Learned estimates of DFT results for known or invented materials:

ML-r2SCAN meta-GGA run on Nb₂Ba₃Ge₂ in Immm finished: plasma energy ħω_p = 2.14 eV
ML-r2SCAN+rVV10 run on amorphous Ge22Si8Te70 (remark: a learned potential made the glass) finished: Young's modulus (Y) = 19.9 GPa
ML-r2SCAN meta-GGA run on largely disordered Al₃Cd on top of a-HfO₂, with 7 interfacial O atoms per nm² (remark: a learned potential made the glass) finished: W_sep (unrelaxed) = 3.65 J/m2
an ML model of a learned potential run on Si₀.₇₉Sc₀.₂₁O₁.₈₉₅ glass finished: mass density ρ_m = 2.41 g/cm3
ML-r2SCAN+rVV10 with HSE06 band edges run on Cu3Au(111) on SiC(110) (zinc blende structure) finished: Φ_Bn = 0.64 eV
ML-r2SCAN+rVV10 with HSE06 band edges run on hexagonal WSe₂(0001) on cubic Ge(110) finished: valence band discontinuity ΔE_v (positive if higher in the film) = -0.59 eV
ML-r2SCAN+U run on Ge₁₂CoO₂₀ in I23 (remark: without LO-TO splitting) finished: top zone-centre optical mode = 827 cm^-1
ML-RPBE run on ScHf₇GeAsN₄ (101̄0) in P6₃/mmc finished: RPBE-calculated oxygen adsorption energy ΔE_O* = -2.27 eV
ML-r2SCANh run on Sr2Ca7Y2Se12 in Fm-3m (remark: without LO-TO splitting) finished: top zone-centre optical mode = 245 cm^-1
ML-r2SCAN+rVV10 run on Ge₀.₃₅Sb₀.₃S₀.₃₅ glass (remark: a learned potential made the glass) finished: Young's modulus (Y) = 35.0 GPa
ML-DD-RSH-CAM run on Al₂Ba₃As₄ in C2/c, Al-on-Ba antisite defect (Al_Ba) (remark: further charges may be stable) finished: ε(−1/0) − E_v = 1.18 eV
ML-r2SCAN+rVV10 run on hexagonal Be(0001)/cubic V(110) (remark: this method failed a lab check) finished: work of separation per unit area = 4.73 J/m2
an ML model of a learned potential run on SiTaOxNy glass (Si:Ta = 70:30, O:N = 89:11) finished: mass density ρ_m = 3.80 g/cm3
ML-r2SCAN+rVV10 run on Au₁₆In₂₅Hf₉Cs₄ (011) in C222 finished: WF = 3.71 eV
ML-r2SCAN with HSE06 band edges run on CdSnO3 in Pm-3m, Cd on Sn's site, in the growth that favours it most (remark: further charges may be stable) finished: defect formation energy E^f for a mid-gap Fermi level = 3.60 eV
ML-r2SCAN meta-GGA run on Y₃Sr on top of a-SiO₂ (remark: a learned potential made the glass; this method failed a lab check) finished: effective gate work function φ_m,eff = 2.95 eV
ML-r2SCAN+rVV10 run on B₅H₄ (010) in P1 finished: E_surf = 0.14 J/m2
ML-r2SCAN meta-GGA run on strontium hexafluoroarsenate (Sr(AsF₆)₂) in I4̄2d finished: formation energy per atom = -2.72 eV atom⁻¹
ML-r2SCAN meta-GGA run on AlPdBa₆ (101̄0) in P3̄1c finished: E_surf = 0.37 J/m2
an ML model of a dielectric-dependent hybrid with spin–orbit coupling run on β-Al₀.₂₅In₀.₅Ga₁.₂₅O₃/β-(Al₀.₇₅In₀.₂₅)₂O₃ on a (010) β-In₀.₅Ga₁.₅O₃ substrate (remark: this method failed a lab check) finished: valence band discontinuity ΔE_v (positive if higher in the first layer) = 0.33 eV
ML-r2SCAN meta-GGA run on aluminum (Al) in P6₃/mmc, dilute solid solution of ruthenium finished: solution energy referenced to the solute's elemental chemical potential = -1.83 eV
ML-r2SCAN meta-GGA run on Ga₈Cu₃Sc₃ in Immm finished: predicted band-gap energy = 0.00 eV
ML-r2SCAN meta-GGA run on FeTiZr₂P₂ (0001) in P3m1 finished: adsorption energy E_ads of H at the r2SCAN level = -1.38 eV
ML-r2SCAN+U run on CaSrVI6 in P-31c finished: formation energy per atom = -1.57 eV atom⁻¹
ML-r2SCAN meta-GGA run on Sc₂Ti₂SnO₁₂B₂ (100) in C2 finished: E_surf = 0.99 J/m2
ML-r2SCAN meta-GGA run on WIr₆O (213) in P1̄ finished: E_surf = 2.29 J/m2
ML-r2SCAN meta-GGA run on Sb3Te3As3Se2S4 in P21212 finished: K_0 = 14.8 GPa
ML-r2SCAN meta-GGA run on Mo₃W₂Si₃ (211) in Ibam finished: E_surf = 2.57 J/m2
ML-RPBE run on zirconium digermanide (ZrGe₂) in C2/m, (201̄) facet finished: RPBE E_ad(CO) = -0.63 eV
ML-r2SCAN meta-GGA run on GaN(101̄0) covered by ZrNi₃ finished: interface energy = 1.06 J/m2
ML-r2SCAN+rVV10 run on Cu₆V₂Ti₃O₁₇ in Cmce finished: formation energy per atom = -2.02 eV atom⁻¹
ML-r2SCAN+rVV10 run on amorphous Si67Cu33 oxynitride with 55% N (remark: a learned potential made the glass) finished: formation energy = -1.53 eV atom⁻¹